ML estimates for real and hypothetical materials (not first-principles results).

fcc Ni(111)/cubic SrTiO₃(100) was studied in ML-r2SCAN+rVV10 with HSE06 band edges (remark: this method failed a lab check), where its φBn equals 0.42 eV.